formula, space group, method, result
Pd(001) in contact with ilmenite-structured MgTiO₃(101̄4), -, ML-r2SCAN+rVV10 with HSE06 band edges, n-type barrier height 1.69 eV
Al-V-Tc-W compound Al₁₄V₁₂TcW₁₀, #129, ML-r2SCAN, formation energy per atom -0.23 eV/atom